SmYSc7Fe7O24(0 1 0) surface (#1) (from the bulk band edges) was studied in ML-r2SCAN (remark: 4f levels left out), where its conduction band minimum below the vacuum level equals 3.87 eV.
Within ML-r2SCAN + SOC, CH4FSrNa3O7P2 (P21/m) is found to have a linear-in-k valence-band spin-splitting parameter of 0.0000 eV Å.